{"compound": "triclinic HgAg₃Co₂Ti₂PO₁₂", "space_group": "P1̄", "system": "(111̄) face", "method": "ML-r2SCAN+U", "E_surf [J m-2]": 0.69}
{"compound": "Rh(001) on ZrO2(210) (polar orthorhombic hafnia structure)", "method": "ML-r2SCAN+rVV10", "remark": "this method failed a lab check", "separation work [J m-2]": 1.71}
{"compound": "zirconium monosulfide (001) grown on zinc(0001)", "method": "ML-r2SCAN+rVV10", "remark": "this method failed a lab check", "ideal work of separation (W_sep) [J m-2]": 0.72}
{"compound": "CaSmGa3O7", "space_group": "Cmm2", "system": "Sm on Ca's site, in the growth that favours it most", "method": "ML-r2SCAN with HSE06 band edges", "remark": "further charges may be stable", "formation energy (EF = Eg/2) [eV]": -1.11}
{"compound": "ThCr2Si2-type Zn₂BaP₂", "method": "ML-DFT (r2SCAN)", "mean linear CTE at 300 K [ppm/K]": 16.5}
{"compound": "a-Si₀.₅₃Mg₀.₄₇O₀.₄₁₇N₀.₇₄₂", "method": "ML-r2SCAN with HSE06's shift", "remark": "a learned potential made the glass; this method failed a lab check", "estimated Tauc gap [eV]": 4.47}
{"compound": "triclinic COHg₂F₅", "space_group": "P1̄", "system": "(011) face", "method": "ML-r2SCAN+rVV10", "E_surf [J m-2]": 0.27}
{"compound": "rhombohedral CaMnCo₂O₆", "space_group": "R3̄", "method": "ML-r2SCAN+U", "average electron effective mass [m_0]": 4.2}
{"compound": "tetragonal Pt₂Pd₄La₂B", "space_group": "I4/mmm", "method": "ML-DFT (r2SCAN)", "plasma frequency [eV]": 3.61}
{"compound": "bismuth tantalate (010) grown on arsenic pentoxide (110), fit 4", "method": "ML-r2SCAN+rVV10", "remark": "this method failed a lab check", "ideal work of separation (W_sep) [J m-2]": 1.01}
{"compound": "hexagonal MnK₆Se₄", "space_group": "P6₃mc", "system": "(101̄0) face", "method": "ML-r2SCAN+rVV10", "IP [eV]": 2.48}
{"compound": "cubic BiNaCs₂F₆", "space_group": "Fm3̄m", "method": "ML-hybrid DFT (HSE06)", "estimated bandgap energy [eV]": 6.37}
{"compound": "monoclinic Sn₂Zn₂SbP₃", "space_group": "C2", "method": "ML-r2SCAN+rVV10", "heat of formation [eV atom⁻¹]": -0.18}
{"compound": "rhombohedral KSr₄Al₃B₆O₁₈", "space_group": "R3̄", "system": "O monovacancy", "method": "ML-DD-RSH-CAM", "remark": "further charges may be stable", "trap level Et − Ev (+/0) [eV]": 5.28}
{"compound": "amorphous Ti52Hf26Al22 oxide", "method": "ML-DFT (r2SCAN)", "remark": "a learned potential made the glass", "εs": 20.9}
{"compound": "monoclinic TiMgLa₂O₆", "space_group": "C2/m", "method": "ML-r2SCAN+U and HSE06", "high-frequency relative permittivity": 4.52}
{"compound": "amorphous Y43Hf38Zr19 oxide", "method": "ML-r2SCAN+rVV10", "remark": "a learned potential made the glass", "modulus of elasticity in tension [GPa]": 131}
{"compound": "tetragonal ZnHgTe₂", "space_group": "I4̄2d", "system": "(110) face", "method": "an ML model of the study of adsorption in HSE06 (starting from r2SCAN's structures)", "E_ads(H) from HSE06 [eV]": 1.25}
{"compound": "Al₀.₃₇₅Ga₀.₆₂₅As₀.₆₈₇₅P₀.₃₁₂₅/GaAs₁₋ₓPₓ (x = 0.375) interface, pseudomorphic on GaSb(001)", "method": "ML-HSE06 with spin–orbit coupling", "remark": "this method failed a lab check", "ΔEv (Al₀.₃₇₅Ga₀.₆₂₅As₀.₆₈₇₅P₀.₃₁₂₅ relative to GaAs₀.₆₂₅P₀.₃₇₅) [eV]": -0.17}
{"compound": "hexagonal Mg₂SiS₄", "space_group": "P6₃", "method": "ML-r2SCAN and r2SCAN+rVV10", "low-frequency dielectric constant": 8.7}
{"compound": "orthorhombic Pt₃Pd₂Fe", "space_group": "Cmmm", "method": "ML-DFT (r2SCAN)", "plasma frequency [eV]": 5.51}
{"compound": "trititanium aluminide (0001) grown on YIr₂(111)", "method": "ML-r2SCAN+rVV10", "remark": "this method failed a lab check", "ideal work of separation (W_sep) [J m-2]": 4.47}
{"compound": "monoclinic TiYbO₃", "space_group": "P2₁/c", "method": "ML-r2SCAN+U", "mh* [m_0]": 21.9}
{"compound": "tetragonal InNi₁₅Mn₄", "space_group": "P4/mmm", "method": "ML-DFT (r2SCAN)", "estimated bandgap energy [eV]": 0.00}
{"compound": "tetragonal LaSbO", "space_group": "I4/mmm", "method": "ML-DFT (r2SCAN)", "estimated bandgap energy [eV]": 0.00}
{"compound": "hexagonal C", "space_group": "P6₃/mmc", "system": "dilute Al dopant", "method": "ML-r2SCAN+rVV10", "solution enthalpy referenced to the pure solute element [eV]": 6.03}
{"compound": "Mo4PdHg", "space_group": "Pmma", "method": "ML-DFT (r2SCAN)", "room-temperature resistivity [μΩ-cm]": 30.1}
{"compound": "monoclinic Fe₃TeO₆", "space_group": "Pc", "method": "ML-r2SCAN+U, with HSE06's ε∞", "low-frequency dielectric constant": 17.1}
{"compound": "tetragonal Ga₂Ta₃", "space_group": "P4/mbm", "method": "ML-DFT (r2SCAN)", "heat of formation [eV atom⁻¹]": -0.37}
{"compound": "Y₀.₅Bi₀.₅Ga₀.₂₅Lu₀.₇₅O₃/calcium stannate interface, pseudomorphic on Ba₀.₅Pb₀.₅TiO₃(001)", "method": "an ML model of a dielectric-dependent hybrid with spin–orbit coupling", "remark": "this method failed a lab check", "ΔEv (Y₀.₅Bi₀.₅Ga₀.₂₅Lu₀.₇₅O₃ relative to CaSnO₃) [eV]": 1.95}
{"compound": "Sr₄P₂O(110) on top of InGaAs₂(100) [zincblende (110)]", "method": "ML-r2SCAN+rVV10 with HSE06 band edges", "ΔEv (Sr₄P₂O relative to InGaAs₂) [eV]": -0.05}
{"compound": "cubic NbCu₃Se₄", "space_group": "P4̄3m", "method": "ML-DFT (r2SCAN)", "high-frequency relative permittivity": 6.94}